# Learned estimates of DFT results for possibly hypothetical materials (not first-principles results)

crystal; symmetry; method; bulk modulus [GPa]
Th16Ni15LiS32; No. 87; ML-r2SCAN; 104
SrGeO2S; No. 63; ML-r²SCAN+U; 62